Surrogate-model predictions

compound & method & remark & ideal work of separation [J m-2] \\
\hline
lithiophosphate-type Li$_{3}$PO$_{4}$(010) with an Ir(001) overlayer & surrogate r2SCAN+rVV10 & this method failed a lab check: a work of adhesion's change between two substrates & 1.03 \\
NbSe$_{3}$(001) [P2$_{1}$/m]/K$_{3}$OI(100) [Pm$\bar{3}$m] stack & surrogate r2SCAN+rVV10 & this method failed a lab check: work of separation & 0.82 \\
NbN(10$\bar{1}$0) [P$\bar{6}$m2]/Cu$_{6}$Sn$_{5}$(001) [C2/c] stack & surrogate r2SCAN+rVV10 & - & 1.49 \\
TiAl-terminated antiperovskite-type Ti$_{3}$AlC(111) with a La(111) overlayer & surrogate r2SCAN+rVV10 & this method has passed no lab check, and failed one on pairs that react & 2.52 \\
NaNO$_{3}$(0001) [R$\bar{3}$c]/AgCoO$_{2}$(0001) [P6$_{3}$/mmc] stack & surrogate r2SCAN+rVV10 & - & 0.52 \\
Cmcm Pd3Te2(010) on Fd-3m LaPt2(110) & surrogate r2SCAN+rVV10 & - & 2.36 \\
InAs(100) [F$\bar{4}$3m]/LiF(100) [Fm$\bar{3}$m] stack & surrogate r2SCAN+rVV10 & - & 0.26 \\
Ta$_{5}$B$_{6}$(010) [Cmmm]/Ba$_{2}$ZnSb$_{2}$(010) [Ibam] stack & surrogate r2SCAN+rVV10 & this method failed a lab check: work of separation & 1.33 \\
IrGe(011) [Pnma]/Nb$_{4}$N$_{5}$(100) [I4/m] stack & surrogate r2SCAN+rVV10 & - & 1.94 \\
AlN(0001)A [P6$_{3}$mc]/CaSnO$_{3}$(01$\bar{1}$2) [R$\bar{3}$] stack & surrogate r2SCAN+rVV10 & - & 2.32 \\
Sc$_{2}$O$_{2}$S(0001) [P6$_{3}$/mmc]/HgCdO$_{2}$(010) [C2/m] stack & surrogate r2SCAN+rVV10 & - & 0.8 \\
BaAg$_{2}$(011) [Imma]/NbN(10$\bar{1}$0) [P$\bar{6}$m2] stack & surrogate r2SCAN+rVV10 & - & 1.53 \\
Fm-3m TaN(100) on Pm-3m Na3OCl(100) & surrogate r2SCAN+rVV10 & this method failed a lab check: work of separation & 2.06 \\
ThGe(100) [Fm$\bar{3}$m]/TaNi$_{3}$(010) [Pmmn] stack & surrogate r2SCAN+rVV10 & - & 4.32 \\
WC(10$\bar{1}$1) [P$\bar{6}$m2]/CaI$_{2}$(0001) [P$\bar{3}$m1] stack & surrogate r2SCAN+rVV10 & this method failed a lab check: work of separation & 0.43 \\
GaAs(100) [F$\bar{4}$3m]/Si$_{3}$Ge(110) [P$\bar{4}$m2] [diamond structure (100)] stack & surrogate r2SCAN+rVV10 & - & 3.2 \\
Fm-3m Ag(110) on Pm-3n Nb3Ge(100) & surrogate r2SCAN+rVV10 & - & 2.74 \\
Ir(110) [Fm$\bar{3}$m]/NaYS$_{2}$(10$\bar{1}$4) [R$\bar{3}$m] stack & surrogate r2SCAN+rVV10 & this method failed a lab check: work of separation & 2.32 \\
Im-3m Ta(110) on R-3m CuInO2(11-20) & surrogate r2SCAN+rVV10 & this method failed a lab check: work of separation & 3.44 \\
Cu$_{15}$Si$_{4}$(100) [I$\bar{4}$3d]/TaAs(001) [I4$_{1}$md] stack & surrogate r2SCAN+rVV10 & - & 4 \\
Au(100) [Fm$\bar{3}$m]/FeNi$_{3}$(110) [Pm$\bar{3}$m] stack & surrogate r2SCAN+rVV10 & - & 3.39 \\
YSe(100) [Fm$\bar{3}$m]/LaOBr(001) [P4/nmm] stack & surrogate r2SCAN+rVV10 & this method failed a lab check: work of separation & 0.76 \\
P42/mnm MoO2(100) on I41md TaAs(103) & surrogate r2SCAN+rVV10 & - & 0.81 \\
CoSi(100) [P2$_{1}$3]/YInO$_{3}$(10$\bar{1}$0) [P6$_{3}$cm] stack & surrogate r2SCAN+rVV10 & this method failed a lab check: work of separation & 1.68 \\